Calculated results with some random noise added

approximate HSE06 run on 4H-silicon carbide (space group P6₃mc), Al dopant on a Si site adjacent to a P dopant on a Si site (Al_Si–P_Si) finished: pairing energy (isolated defects minus complex) for Al_Si[−1] + P_Si[+1] ⇌ (Al_Si-P_Si)[0] = 0.37 eV
approximate HSE06 run on bixbyite indium(III) oxide, Hf dopant on an In site adjacent to a Mg dopant on an In site (Hf_In–Mg_In) (remark: the host may rearrange around Mg_In(+1)) finished: pairing energy (isolated defects minus complex) for Fermi level at the host's own trapped hole's level = -0.13 eV
approximate HSE06 run on α-quartz silica (space group P3₂21), B dopant on a Si site adjacent to interstitial F (B_Si–Fᵢ) (remark: B_Si–F_i can rearrange into a lower defect; F_i can rearrange into a lower defect) finished: pairing energy (isolated defects minus complex) for B_Si[−1] + Fᵢ[0] ⇌ (B_Si-Fᵢ)[−1] = 0.71 eV
approximate HSE06 run on fluorite calcium fluoride, Y dopant on a Ca site adjacent to an Y dopant on a Ca site (Y_Ca–Y_Ca) (remark: the host may rearrange around Y_Ca–Y_Ca(-1); the host may rearrange around Y_Ca(-1)) finished: pairing energy (isolated defects minus complex) for Y_Ca[−1] + Y_Ca[0] ⇌ (Y_Ca-Y_Ca)[−1] = 1.17 eV